Estimates, from a fitted model

# ML-estimated melting point [K]; ML-estimated Debye characteristic temperature [kelvins]; ML-estimated volume per atom [Å³]; ML-estimated enthalpy of formation [eV/atom]
yttrium selenide Y2Se3: 1883 246 28 -2.14
Cl9 In1 P2: 328 153 29 -0.91
yttrium erbium oxide Y5Er3O12: 2554 439 14.8 -3.93
intermetallic ZrCd: 1432 261 21 -0.18
Ca2 Gd1 N4 P1: 1961 481 13.5 -1.40
Br3 Dy1 I4 In1 Na1: 697 112 38 -1.34
aluminum sulfide AlS: 1374 323 21 -1.22
Mg2H: 836 488 15.5 -0.07
intermetallic Ag0.97Au0.03: 1194 224 17.1 0.00
Ag1 Bi1 Se6 Te2: 689 157 28 -0.12
intermetallic NbHf2 [No. 194]: 2078 158 21 -0.07
Sm2EuEr4Se6S4: 1801 240 25 -2.25
I1 Se1 [No. 227]: 392 116 36 0.02
titanium germanide TiGe3: 1213 421 16.4 -0.34
Cs2Sn0.98Te0.02Cl6: 817 130 31 -1.78
Cs2LaCl5: 1018 166 35 -2.56